Surrogate-model predictions for known or invented materials (not first-principles results)

Calculations on the Sc3RuC4/ZnTe (110) interface with ML-r2SCAN yield an interface energy of -0.11 J/m².
With ML-r2SCAN, we obtain for Ag2MnPdF6 [#12] a hole mass of 3.07 m_e.
Calculations on BaVMo2O8 [#164] with ML-HSE06 yield an estimated band gap of 1.68 eV.
With ML-r2SCAN, we obtain for Ra3Ir2H12 [P-3m1] a hole mass of 16.2 m_e.
Calculations on an Y12Ni5Sn(101) slab [#71] with ML-r2SCAN yield a surface energy of 1.12 J/m2.
Calculations on a Pu interstitial (Pu_i) in Pu(BH4)3 [#226] with ML-HSE06 (remark: further charges may be stable) yield a transition level above valence band (+1/0) of 3.02 eV.
With ML-r²SCAN+rVV10, we obtain for Ba6Zn6ZrS14 [#140] a mean electron mass of 1.73 m_e.
With ML-r2SCAN, we obtain for Ca/Pt site exchange in Ca4PtS6 [#167] (charge: 0) an energy to exchange two nearby atoms of 3.05 eV.
Calculations on bismuth tungsten oxide [#41] with ML-HSE06 yield an electronic permittivity of 5.26.
Calculations on a Ni dopant on a Se site (Ni_Se) in RbBSe3 [#14] with ML-r²SCAN+rVV10 with HSE06 band edges (remark: further charges may be stable) yield a transition level above valence band (+1/0) of 0.39 eV.
With ML-r²SCAN+rVV10, we obtain for BL Pt2SbSe2 (remark: this method failed a lab check) a work of separation of 0.568 J/m².
Calculations on the HfRu/β-Ga2O3 (010) interface with ML-r²SCAN with HSE06 band edges (remark: this method failed a lab check) yield an electron barrier of 0.11 eV.
With ML-RPBE, we obtain for a RuMn5(131) slab [#65] an adsorption energy of N by RPBE of -0.94 eV.
With ML-HSE06 + spin-orbit coupling, we obtain for the In0.5Al0.0625Ga0.4375As–InAsP (P fraction 0.5) heterointerface (substrate: InP(001)) (remark: this method failed a lab check) a hole barrier from the first layer into the second of 0.10 eV.
With ML-r2SCAN, we obtain for the (103) surface of HfZr3Ge4Ir4 [P21/m] a work function of 4.22 eV.
With ML-r²SCAN+rVV10, we obtain for Pt3Sn(111) on Pb-ended PbTiO3(100) (tetragonal perovskite structure) (remark: this method failed a lab check) a work of separation of 0.83 J/m².
With ML-r²SCAN+rVV10, we obtain for tetragonal MgF2 (100) on top of cubic Cu (111), coincidence cell 3 (remark: this method failed a lab check) a work of separation of 0.59 J/m².
Calculations on non-crystalline Mg21.8Si15.1W2.8O60.3 with ML-r2SCAN (remark: a learned potential made the glass) yield a static dielectric constant of 7.9.
With ML-r²SCAN+rVV10, we obtain for P/S site exchange in FePS4 [#2] (charge: 0) an energy to exchange two nearby atoms of 3.37 eV.
With ML-r²SCAN+rVV10 with HSE06 band edges, we obtain for monolayer MoS2 on Pd(111) (remark: this method failed a lab check) an electron barrier of 0.93 eV.
With ML-r²SCAN+rVV10 with HSE06 band edges, we obtain for P3121 Se(10-10) on P2/c InNbO4(110) a valence offset (film less substrate) of 2.29 eV.
With ML-PBEsol+U, we obtain for Hf4Mg2CrO13 [Pmm2] an electronic permittivity of 5.62.
Calculations on Sr3TeSe7 [#127] with ML-HSE06 yield an electronic permittivity of 8.1.
Calculations on TaFe2P2 [I4/mmm] with ML-r2SCAN yield an energy of formation of -0.48 eV/atom.
With ML-r2SCAN, we obtain for Sr2LaSbO6 [#2] a mean electron mass of 0.56 m_e.
With ML-r²SCAN+rVV10, we obtain for the PdSe2 monolayer/Ru (11-20) interface a unrelaxed work of separation of 5.27 J/m².
Calculations on the (001) surface of YAs3 [C2/m] with ML-r2SCAN yield a surface energy of 0.64 J/m2.
With ML-r²SCAN+rVV10, we obtain for a Pd6Sn2Ge(10-11) slab [#189] a surface energy of 1.54 J/m2.
Calculations on Mn3FeNi6 [#123] with ML-r2SCAN yield a shear modulus of 92 GPa.
Calculations on Ba3Ra2CdCo4S2O18 [#2] with ML-r²SCAN+U yield an energy of formation of -2.07 eV/atom.
Calculations on a cubic VH2 (111) contact on orthorhombic MgB4 (100) with ML-r²SCAN+rVV10 with HSE06 band edges (remark: this method failed a lab check) yield an electron barrier of 1.12 eV.
With ML-r²SCAN+rVV10 with HSE06 band edges, we obtain for cubic Rb2S (111)/cubic HfO2 (111) a valence offset (film less substrate) of 3.95 eV.